ML estimates for possibly hypothetical materials (not first-principles results).

When triclinic BaCaFe(PO₄)₂ in P1̄ is calculated with ML-r²SCAN+U (remark: without LO-TO splitting), the top zone-centre optical mode is 1130 cm⁻¹.
We ran ML-r²SCAN+rVV10 on triclinic C₁₁H₁₅Br₃O₃S in P1̄ and found that its predicted band gap Eg is 3.85 eV.
When the (102) surface plane of monoclinic BaLaBS₄ in P2₁/m is calculated with ML-r²SCAN+rVV10, the ionization potential (IP) is 5.07 eV.
When monoclinic Zr₂In₂TeO in P2₁/m is calculated with ML-DFT (PBEsol), the ΔEf is -1.21 eV/atom.
We ran ML-r²SCAN with hybrid band edges on the interface between amorphous Hf₂P₂O₉ and GaN (remark: a learned potential made the glass; this method failed a lab check) and found that its ΔEc (Hf₂P₂O₉ relative to GaN) is 3.41 eV.
We ran ML-r2SCAN meta-GGA on 60Ta₂O₅·30Al₂O₃·10In₂O₃ glass (remark: a learned potential made the glass) and found that its low-frequency dielectric constant is 14.3.
When rhombohedral Mg₉Ca₁₇PbO₂₇ in R3m is calculated with ML-G0W0 with spin-orbit coupling, the predicted band gap Eg is 4.59 eV.
We ran ML-r2SCAN meta-GGA on orthorhombic Y₃SbS in Cmcm and found that its bulk modulus B is 75 GPa.
When the (011) surface plane of monoclinic Y₂Mo₄O₁₅ in P2₁/c (from the bulk band edges) is calculated with ML-HSE06 hybrid DFT, the ionization potential (IP) is 9.15 eV.
We ran ML-r2SCAN meta-GGA on the (011) surface of LiGaGeO4 in Imma and found that its surface energy σ is 1.27 J m-2.
We ran ML-r2SCAN meta-GGA on monoclinic CaCuGaTaO₆ in Pc and found that its bulk modulus B is 175 GPa.
We ran ML-r²SCAN, quasi-harmonic to first order on rhombohedral MgAu₆Zn₈ in R3̄ and found that its mean linear thermal expansion coefficient at 300 K from r2SCAN is 17.1 ppm/K.
We ran ML-r²SCAN+rVV10 with HSE06 band edges on a film of RbCl(110) [Fm3̄m] on GdAs(110) [F4̄3m] (remark: 4f levels left out) and found that its valence band lineup (RbCl measured from GdAs) is -4.12 eV.
When 1L-PtS₂ supported on CoSi₂(110) is calculated with ML-r²SCAN+rVV10 with HSE06 band edges (remark: this method failed a lab check), the Schottky barrier Φn is 1.10 eV.
When the MgS₁₋ₓSeₓ (x = 0.0625)–GaSb heterointerface on a (001) InP substrate is calculated with ML-HSE06+SOC (remark: this method failed a lab check), the valence band lineup (MgS₀.₉₃₇₅Se₀.₀₆₂₅ measured from GaSb) is -2.49 eV.
We ran ML-r²SCAN+rVV10 on triclinic C₅H₅N₉ in P1̄ and found that its predicted band gap Eg is 2.81 eV.
We ran ML-r²SCAN+rVV10 on Fd-3m C(100) on Fm-3m Pd(110) (remark: this method failed a lab check) and found that its interfacial work of separation is 4.42 J m-2.
We ran ML-r²SCAN+D3 on Ga₁₄As₁₅Sb₁₅Se₅₆ glass (remark: a learned potential made the glass) and found that its predicted electronic gap not counting tail states is 1.62 eV.
We ran ML-r2SCAN meta-GGA on cubic CrIr₃Se₄ in P4̄3m and found that its Drude plasma energy ħΩ_p is 2.33 eV.
When orthorhombic VFe₉TcSn in Aem2 is calculated with ML-r2SCAN meta-GGA, the ΔEf is 0.03 eV/atom.
When the β-Al₁.₂₅In₀.₅Ga₀.₂₅O₃–β-AlₓIn₁₋ₓGaO₃ (x = 0.5) heterointerface on a (010) β-Al₀.₇₅In₀.₅Ga₀.₇₅O₃ substrate is calculated with an ML model of a dielectric-dependent hybrid+SOC (remark: this method failed a lab check), the conduction band lineup (β-Al₀.₅In₀.₅GaO₃ measured from β-Al₁.₂₅In₀.₅Ga₀.₂₅O₃) is -0.48 eV.
When the (100) surface of Y2SiS4(CS3) in P-1 (from the bulk band edges) is calculated with ML-HSE06 hybrid DFT, the ionization potential (IP) is 6.76 eV.
When a film of CdCN₂(011̄2) [R3̄m] on HfZrO₄(001) [P1̄] [baddeleyite (001)] is calculated with ML-r²SCAN+rVV10 with HSE06 band edges, the valence band lineup (CdCN₂ measured from HfZrO₄) is 1.58 eV.
We ran ML-HSE06 hybrid DFT on the (001) surface plane of orthorhombic SnGe₃O₈ in Immm (from the bulk band edges) and found that its ionization potential (IP) is 8.97 eV.